Surrogate-model predictions

[ML-HSE] cubic BAs (space group F-43m), Br on As's site next to Ca on B's site (remark: shallow levels aren't counted): ε(1+/0) − E_v = 1.32 eV
[ML-HSE] wurtzite GaN (space group P63mc), C on N's site next to Hf on Ga's site (remark: shallow levels aren't counted): ε(1+/0) − E_v = 0.32 eV
[ML-HSE] β-Si3N4 (space group P63/m, hexagonal), Ge_Si–As_Si (remark: shallow levels aren't counted): ε(1-/3-) − E_v = 5.04 eV
[ML-estimated HSE] diamond cubic Si, Ni_i–Pd_Si (remark: shallow levels aren't counted): ε(0/1-) − E_v = 0.83 eV
[ML-HSE] wurtzite BeO (space group P63mc, hexagonal), Y_Be–C_O (remark: shallow levels aren't counted): ε(4+/3+) − E_v = 0.86 eV
[estimated HSE] 4H-SiC (space group P63mc), Ga on Si's site next to In on C's site (remark: shallow levels aren't counted): ε(1-/2-) − E_v = 2.5 eV
[ML-estimated HSE] C (space group Fd-3m, cubic), Cu_i–B_C (remark: shallow levels aren't counted): ε(0/1-) − E_v = 4.76 eV
[ML-estimated HSE] monoclinic ZrO2 (space group P21/c, monoclinic), O_i–Fe_i (remark: shallow levels aren't counted): ε(1+/0) − E_v = 2.16 eV
[ML-estimated HSE] InGaZnO4 (space group P2/m), Ag on In's site next to interstitial O, an ordered alloy (remark: shallow levels aren't counted): ε(1+/0) − E_v = 0.39 eV
[ML-predicted HSE] bixbyite In2O3 (space group Ia-3), interstitial Be next to interstitial Cu (remark: shallow levels aren't counted): ε(3+/1+) − E_v = 2.41 eV
[surrogate HSE] β-Ga2O3, Ti_Ga–Mo_Ga (remark: shallow levels aren't counted): ε(3+/2+) − E_v = 1.69 eV
[estimated HSE] zinc blende GaAs (space group F-43m, cubic), La_Ga–As_Ga (remark: shallow levels aren't counted): ε(2+/1+) − E_v = 0.52 eV
[ML-HSE] HfO2 (space group Pca21), I on O's site next to interstitial Fe (remark: shallow levels aren't counted): ε(7+/5+) − E_v = 0.37 eV
[surrogate HSE] cubic CeO2, Sc_Ce–Ce_O (remark: shallow levels aren't counted): ε(6+/4+) − E_v = 1.15 eV
[ML-HSE] rutile TiO2 (space group P42/mnm), interstitial F next to interstitial N (remark: shallow levels aren't counted): ε(1-/2-) − E_v = 2.08 eV
[ML-HSE] tetragonal SrTiO3, V_Ti–Lu_Sr (remark: shallow levels aren't counted): ε(1+/3-) − E_v = 1.2 eV
[estimated HSE] α-quartz SiO2 (space group P3221, trigonal), Fe_i–Zn_Si (remark: shallow levels aren't counted): ε(0/1-) − E_v = 2.84 eV
[surrogate HSE] α-Al2O3, Cr_i–Li_Al (remark: shallow levels aren't counted): ε(0/1-) − E_v = 4.65 eV
[ML-predicted HSE] wurtzite ZnO, Ni_i–N_i (remark: shallow levels aren't counted): ε(3+/2+) − E_v = 0.03 eV
[surrogate HSE] 2H-MoS2 (space group P63/mmc, hexagonal), Ta_Mo–Ga_Mo (remark: shallow levels aren't counted): ε(1-/2-) − E_v = 0.67 eV
[ML-HSE] 2H-WSe2 (space group P63/mmc), Al on W's site next to interstitial Na (remark: shallow levels aren't counted): ε(1-/2-) − E_v = 0.61 eV
[surrogate HSE] ordered Hf0.5Zr0.5O2 (space group Pc, monoclinic), Ca_Zr–Ca_Zr, modeled as an ordered alloy (remark: shallow levels aren't counted): ε(0/2-) − E_v = 1.25 eV
[surrogate HSE] 2H-WS2 (space group P63/mmc), Cd on W's site next to Hf on W's site (remark: shallow levels aren't counted): ε(1-/2-) − E_v = 0.71 eV
[ML-predicted HSE] rutile SnO2 (space group P42/mnm), vacancy of O next to interstitial Be (remark: shallow levels aren't counted): ε(4+/2+) − E_v = 1.5 eV
[ML-predicted HSE] zinc blende Si0.5Ge0.5, Sb_Si–Ag_Ge, modeled as an ordered alloy (remark: shallow levels aren't counted): ε(1+/0) − E_v = 0.09 eV
[ML-HSE] argutite (GeO2), Ga_O–As_O (remark: shallow levels aren't counted): ε(4+/2+) − E_v = 1.4 eV
[ML-HSE] wurtzite AlN, C_i–O_N (remark: shallow levels aren't counted): ε(5+/3+) − E_v = 0 eV
[ML-predicted HSE] hafnon (HfSiO4), Sn_Hf–Sc_Hf (remark: shallow levels aren't counted): ε(1-/3-) − E_v = 5.49 eV
[surrogate HSE] zinc blende InP (space group F-43m, cubic), Ga_P–As_In (remark: shallow levels aren't counted): ε(0/1-) − E_v = 1.34 eV
[ML-estimated HSE] h-BN (space group P63/mmc), Cu on B's site next to Si on B's site (remark: shallow levels aren't counted): ε(0/1-) − E_v = 2.21 eV
[estimated HSE] rock salt MgO, Ca_Mg–B_Mg (remark: shallow levels aren't counted): ε(2+/1+) − E_v = 0.16 eV